Estimated by a model fitted to DFT

At the ML-estimated r2SCAN+rVV10 level, the FeB-type TiB(101)/trigonal Ti₂O(0001) interface shows a W_sep of 5.34 J m⁻².
At the ML-estimated r2SCAN+rVV10 level, F-43m ZnS(100) on P4/nmm LaCuOS(001) shows a W_sep of 1.49 J m⁻².